Surrogate-model predictions

{"formula": "trigonal IrGe4(10-11) on a rhombohedral HgIn(10-14) substrate", "xc": "ML-predicted r2SCAN+rVV10", "work of separation [J/m²]": 1.32}
{"formula": "tetragonal Zr3Te(110) on an orthorhombic YGe3(010) substrate", "xc": "ML-predicted r2SCAN+rVV10", "work of separation [J/m²]": 4.21}
{"formula": "hexagonal LaCu2(0001) on a tetragonal TiGa3(001) substrate", "xc": "ML-predicted r2SCAN+rVV10", "work of separation [J/m²]": 2.76}
{"formula": "Ni(001)/NaCl(001) (rock salt type) interface", "xc": "ML-predicted r2SCAN+rVV10", "remark": "this method failed a lab check: a work of adhesion's change between two substrates", "work of separation [J/m²]": 0.56}
{"formula": "cubic ScB12(111) on a hexagonal K3Sb(0001) substrate", "xc": "ML-predicted r2SCAN+rVV10", "remark": "this method failed a lab check: work of separation", "work of separation [J/m²]": 1.09}
{"formula": "perovskite LaRhO3(100) on a tetragonal BaO2(001) substrate", "xc": "ML-predicted r2SCAN+rVV10", "work of separation [J/m²]": 0.99}
{"formula": "rhombohedral Ni3C(10-14) on a hexagonal Zr5Ge3(10-10) substrate", "xc": "ML-predicted r2SCAN+rVV10", "work of separation [J/m²]": 4.43}
{"formula": "Ir(111)/SiO2(111) (α-cristobalite structure) interface", "xc": "ML-predicted r2SCAN+rVV10", "remark": "this method failed a lab check: a work of adhesion's change between two substrates", "work of separation [J/m²]": 0.77}
{"formula": "rhombohedral Ni3S2(10-11) on a monoclinic HfTe3(001) substrate", "xc": "ML-predicted r2SCAN+rVV10", "work of separation [J/m²]": 0.74}
{"formula": "P63/mmc Hf3Al3C5(0001) on F-43m BAs(111)B", "xc": "ML-predicted r2SCAN+rVV10", "remark": "this method failed a lab check: work of separation", "work of separation [J/m²]": 3.04}
{"formula": "hexagonal Ru(0001) on a trigonal SrSb2O6(10-11) substrate", "xc": "ML-predicted r2SCAN+rVV10", "remark": "this method failed a lab check: work of separation", "work of separation [J/m²]": 1.78}
{"formula": "Im-3m V(110) on Cmcm ScSi(001)", "xc": "ML-predicted r2SCAN+rVV10", "work of separation [J/m²]": 3.45}
{"formula": "Fm-3m Au(110) on Pnma GdScO3(100)", "xc": "ML-predicted r2SCAN+rVV10", "remark": "this method failed a lab check: work of separation", "work of separation [J/m²]": 1.08}
{"formula": "Fm-3m Au(100) on Fddd Ag2SO4(001)", "xc": "ML-predicted r2SCAN+rVV10", "remark": "this method failed a lab check: work of separation", "work of separation [J/m²]": 1.1}
{"formula": "Ir(111)/Nb-ended NbB2(0001) (aluminium diboride type) interface", "xc": "ML-predicted r2SCAN+rVV10", "remark": "this method has passed no lab check, and failed one on pairs that react", "work of separation [J/m²]": 6.34}
{"formula": "hexagonal Ti2AlC(0001) on an orthorhombic LaYO3(110) substrate", "xc": "ML-predicted r2SCAN+rVV10", "remark": "this method failed a lab check: work of separation", "work of separation [J/m²]": 2.41}
{"formula": "hexagonal Zr(10-11) on an antifluorite Rh2P(111) substrate", "xc": "ML-predicted r2SCAN+rVV10", "work of separation [J/m²]": 3.91}
{"formula": "cubic LaPb3(111) on a hexagonal K3Sb(0001) substrate", "xc": "ML-predicted r2SCAN+rVV10", "remark": "this method failed a lab check: work of separation", "work of separation [J/m²]": 0.43}
{"formula": "tetragonal V5Si3(101) on a cubic TbHg(111) substrate", "xc": "ML-predicted r2SCAN+rVV10", "work of separation [J/m²]": 3.18}
{"formula": "hexagonal TiB2(10-11) on a tetragonal Sn(100) substrate", "xc": "ML-predicted r2SCAN+rVV10", "work of separation [J/m²]": 1.83}
{"formula": "B2 VTc(110) on a cubic TiN(100) substrate", "xc": "ML-predicted r2SCAN+rVV10", "work of separation [J/m²]": 2.59}
{"formula": "Co(0001)/PtCoO2(11−20) (delafossite type) interface", "xc": "ML-predicted r2SCAN+rVV10", "remark": "this method has passed no lab check, and failed one on pairs that react", "work of separation [J/m²]": 3.13}
{"formula": "P42/mnm IrO2(110) on P-3m1 Sc2C(01-11)", "xc": "ML-predicted r2SCAN+rVV10", "work of separation [J/m²]": 5.62}
{"formula": "cubic CoSi(110) on a hexagonal VP(10-10) substrate", "xc": "ML-predicted r2SCAN+rVV10", "work of separation [J/m²]": 2.69}